ML-r2SCAN predicts that Li2Sc3Al4Ni2Ir2 in #115 has an ε″ (interband, 3 eV) of 12.1. ML-r2SCAN predicts that La2MnPd4Ge3 in #115 has an ε″ (interband, 3 eV) of 9.7. ML-r2SCAN predicts that EuGaMo in #186 has an ε″ (interband, 3 eV) of 15.4. ML-r2SCAN predicts that Mg9AlIn2CoPd in #6 has an ε″ (interband, 3 eV) of 11.3. ML-r2SCAN gives Au2Hf in #36 an ε″ (interband, 3 eV) of 14.4. ML-r2SCAN gives ZrTi21In7B40 in #63 an ε″ (interband, 3 eV) of 14.8. ML-r2SCAN predicts that ZrSi4Al3 in R-3m has an ε″ (interband, 3 eV) of 22.0. ML-r2SCAN gives Mg2RhZn in #63 an ε″ (interband, 3 eV) of 12.3. ML-r2SCAN gives NdAlTl in #194 an ε″ (interband, 3 eV) of 17.3. ML-r2SCAN predicts that SrPt3Sn in #107 has an ε″ (interband, 3 eV) of 10.9. ML-r2SCAN predicts that CoAl3 in #136 has an ε″ (interband, 3 eV) of 21.4. ML-r2SCAN predicts that V2RhPt in #65 has an ε″ (interband, 3 eV) of 23.8. ML-r2SCAN gives Y2Ga3Ni3 in #166 an ε″ (interband, 3 eV) of 10.3. ML-r2SCAN gives MnZn6Ta in #123 an ε″ (interband, 3 eV) of 17.1. ML-r2SCAN gives Ag2RuPdGa4 in #38 an ε″ (interband, 3 eV) of 14.1. ML-r2SCAN predicts that MgSnGa6 in Cmmm has an ε″ (interband, 3 eV) of 6.47. ML-r2SCAN predicts that GaPdSb in F-43m has an ε″ (interband, 3 eV) of 13.7. ML-r²SCAN+rVV10 predicts that ScC18 in P-62m has an ε″ (interband, 3 eV) of 2.65. ML-r²SCAN+rVV10 predicts that SrNb3Se6 in #193 has an ε″ (interband, 3 eV) of 8.8. ML-r2SCAN gives LaCa2Pb2 in #129 an ε″ (interband, 3 eV) of 11.4. ML-r2SCAN predicts that Zr2In2Sn in Cmmm has an ε″ (interband, 3 eV) of 18.7. ML-r2SCAN gives Mg6ZnGa2Cu4Ag2 in #47 an ε″ (interband, 3 eV) of 8.9. ML-r2SCAN predicts that Ca2Pd6GeBi in #12 has an ε″ (interband, 3 eV) of 9.4. ML-r2SCAN gives LaAu12 in #139 an ε″ (interband, 3 eV) of 9.8.